Compound	Space group	Case	Functional	Remark	Result
calcium zirconate (CaZrO₃)	Pnma	-	ML-DFT (r2SCAN)	-	electron band mass 0.82 m_e
sodium tetrachlorogallate (NaGaCl₄)	P2₁/c	(001) surface plane, from the bulk band edges	ML-hybrid DFT (HSE06)	-	valence band maximum below the vacuum level 8.91 eV
I-doped hcp-Co at 400 K	-	-	ML-DFT (r2SCAN)	-	ΔG_seg (bulk → GB) -1.18 eV
NaInSe₂	R3̄m	Na/In site exchange, charge: 0	ML-r2SCAN+rVV10	-	energy cost of swapping two nearby atoms 1.04 eV
Ba₂AlIrO₆	Fm3̄m	-	ML-hybrid DFT (HSE06)	-	estimated band-gap energy 0.73 eV
monolayer SnSe2 on Pb(111)	-	-	ML-r2SCAN+rVV10	-	Wad (unrelaxed) 0.63 J/m²
BaCaAg	C2/m	-	ML-DFT (r2SCAN)	-	estimated band-gap energy 0.00 eV
Pt (001) in contact with WO₃ (1̄01)	-	-	ML-r2SCAN+rVV10	this method failed a lab check	separation work 0.58 J/m²